trigonal CaMg2As2(10-11) covered by MAX-phase Zr2InN(0001); ML-r2SCAN+rVV10 (remark: this method failed a lab check); work of separation 1.5 J/m²